ML estimates for real and hypothetical materials.

Crystal  Symmetry  Case  Method  Remark  Result
film of trigonal GeO$_2$ (10-11) on Bi$_4$Si$_3$O$_{12}$ (100)  -  -  ML-r2SCAN+rVV10 with HSE06 band edges  -  valence-band edge of GeO$_2$ above that of Bi$_4$Si$_3$O$_{12}$ -1.80 eV
boron aluminum yttrium oxynitride glass (B$_{0.59}$Al$_{0.35}$Y$_{0.06}$O$_{0.93}$N$_{0.38}$)  -  -  ML-r2SCAN+rVV10  a learned potential made the glass  modulus of elasticity 103 GPa
In0.6875Ga0.3125P/AlAs0.5P0.5 on In0.232Ga0.768As(110)  -  -  ML-HSE06 + spin-orbit coupling  this method failed a lab check  conduction-band edge of AlAs$_{0.5}$P$_{0.5}$ above that of In$_{0.6875}$Ga$_{0.3125}$P 0.08 eV
Zr$_2$InN (0001)/CaPtF$_6$ (01-12) junction  -  -  ML-r2SCAN+rVV10  this method failed a lab check  interface separation energy 6.07 J/m2
Fm-3m Ir(110) on Fm-3m Li2Se(111)  -  -  ML-r2SCAN+rVV10 with HSE06 band edges  this method failed a lab check  n-type SBH 1.26 eV
Te$_{0.72}$As$_{0.15}$Si$_{0.13}$ glass  -  -  ML-r2SCAN+D3  a learned potential made the glass  formation energy 0.08 eV per atom
Al2Ga  P-62c  neutral Al vacancy, Al-rich  ML-r2SCAN meta-GGA  -  E$_f$ 0.09 eV
FLaS  P2$_1$/c, #14  -  ML-r2SCAN meta-GGA  -  isotopically pure average lattice thermal conductivity at 300 K (r2SCAN, BTE) 3.5 W/mK
LaZn on a-HfO$_2$, with 2 interfacial O atoms per nm²  -  -  ML-r2SCAN meta-GGA  a learned potential made the glass  work of adhesion W$_{ad}$ for rigid separation 3.26 J/m2
Ge$_{0.35}$S$_{0.33}$Se$_{0.32}$ glass  -  -  ML-HSE06 hybrid DFT  a learned potential made the glass  predicted E$_{gap}$ (excl. tail states) 2.46 eV
Cd$_2$Mg$_3$SSe$_4$  P1, #1  (4-30) surface plane  ML-r2SCAN+rVV10  -  γ$_{surf}$ 0.57 J/m2
NaNbO$_3$/Ba$_{0.5}$Ca$_{0.5}$Zr$_{0.25}$Hf$_{0.75}$O$_3$ heterojunction on SrZr$_{0.5}$Ti$_{0.5}$O$_3$(001)  -  -  an ML model of a dielectric-dependent hybrid + spin-orbit coupling  this method failed a lab check  valence-band edge of NaNbO$_3$ above that of Ba$_{0.5}$Ca$_{0.5}$Zr$_{0.25}$Hf$_{0.75}$O$_3$ 0.57 eV
Ni6Cu5Al  C2/m  (001) surface  ML-r2SCAN meta-GGA  -  meta-GGA (r2SCAN) adsorption energy for *F -0.77 eV
amorphous Si93Ni7 oxynitride with 71% N  -  -  ML-r2SCAN+rVV10  a learned potential made the glass  formation energy -1.50 eV per atom
CrO$_6$W$_2$  P4$_2$/mnm, #136  (301) surface plane  ML-RPBE  -  oxygen adsorption energy calculated with the RPBE functional -0.73 eV
N$_6$OZr$_8$  Fm-3m, #225  -  ML-r2SCAN meta-GGA  -  resistivity ρ at 300 K 45.2 μΩ·cm